A fitted model's guesses for real and hypothetical materials (not first-principles results)

Q: What does ML-r²SCAN with HSE06 band edges give for a Co_{Al} center in GaAl3N4 [Pmn21] (at the defect's most favorable μ limit) (remark: further charges may be stable)?
A: The E_f(q = -1, EF = E_VBM) is 4.9 eV.

Q: What does ML-r²SCAN with HSE06 band edges give for a La_{Ca} center in CaSi(BO3)2 [R-3] (at the defect's most favorable μ limit) (remark: further charges may be stable)?
A: The E_f(q = -1, EF = E_VBM) is 9.5 eV.